| crystal | method | remark | result |
|---|---|---|---|
| monolayer PtS2 on Ru(10-11) | ML-r2SCAN+rVV10 with HSE06 band edges | this method failed a lab check | n-type Schottky barrier 1.42 eV |
| Bi3Hf on amorphous HfSiO4 | ML-DFT (r2SCAN) | a learned potential made the glass; this method failed a lab check | effective metal work function 4.25 eV |
| Mn2Au(001)/Ca2PI(10-14) | ML-r2SCAN+rVV10 with HSE06 band edges | this method failed a lab check | n-type Schottky barrier 0.75 eV |
| amorphous Cr–Cu–Ta–P (48 at.% Cr, 32 at.% Cu, 16 at.% Ta and 4 at.% P) | ML-DFT (r2SCAN) | a learned potential made the glass | formation energy 0.28 eV atom⁻¹ |